Estimates, from a fitted model

Columns: ML-estimated band gap [eV]; ML-estimated mean atomic volume [Å³/atom]; ML-estimated high-frequency dielectric constant; ML-estimated room-temperature thermal conductivity [W/(cm K)]; ML-estimated highest phonon frequency ω_max [THz]
TiSe2O8: 3.32, 13.2, 3.90, 0.029, 30
KCuPdSe3: 0.93, 24, 8.7, 0.013, 7.9
Mg6FeSn3Se13: 1.42, 25, 6.5, 0.012, 8.8
Cu1.78Al0.9Se1.22: 1.93, 17.3, 7.8, 0.09, 11
Cd3(PSe4)2: 2.19, 26, 6.8, 0.010, 14
SrBi4PtSe7S2: 0.55, 26, 16.0, 0.0055, 7.3
La2EuO3F: 1.17, 17.1, 5.3, 0.019, 13
GaSeI7: 1.65, 42, 6.0, 0.0063, 7.6
CsBrO2F2: 4.95, 21, 2.46, 0.0061, 23
CsTb2CuS4: 1.96, 24, 5.5, 0.012, 9.4
NaSbS1.9Se0.1: 1.69, 24, 6.9, 0.009, 9.7
PbLu2Se4 (Pnma, no. 62): 1.45, 26, 8.9, 0.011, 5.5
CsCr3S5: 1.27, 20, 7.8, 0.018, 12
YPGe2O8: 5.98, 11.9, 3.13, 0.050, 32
H12Zn6Pt6O24: 2.63, 9.2, 4.72, 0.042, 53
SrF1.94Br0.06: 10.10, 16.5, 2.10, 0.046, 9.3
KGa(ClO3)4: 6.83, 15.3, 2.64, 0.016, 33
Y2Se2.17Te0.83: 1.75, 30, 7.2, 0.020, 6.2
HoPS: 1.29, 19.2, 11.0, 0.034, 11
CuSi2: 1.03, 15.5, 15.8, 0.30, 13
BiF0.75Cl2.25: 3.41, 23, 4.64, 0.0055, 12
Tl0.4Li0.6AsSe2 (Cc, no. 9): 1.47, 25, 9.0, 0.0062, 10
Rb0.6K0.4GdC2O6 (C2/c, no. 15): 5.77, 13.3, 2.84, 0.017, 44
Li4WS3O14: 4.27, 12.4, 2.63, 0.020, 39
Sr3Br0.184N0.736O0.06Bi: 0.89, 30, 8.6, 0.009, 8.8
AgBi(PO3)2: 3.19, 14.0, 3.61, 0.014, 33
Cu2.07Zn1.06Ge0.86Si0.075Ga0.025Se4: 1.43, 22, 8.7, 0.026, 9.9
Tb5O4(SeO3)2I3: 3.33, 18.3, 4.09, 0.016, 22
K2Cu2GeSe4: 1.88, 25, 5.8, 0.009, 8.6
BaLaAgS3: 2.67, 26, 5.8, 0.010, 8.1
KMnB5O9: 4.59, 10.7, 2.59, 0.041, 45
LiAg3PdSe4: 0.74, 21, 10.2, 0.0049, 9.5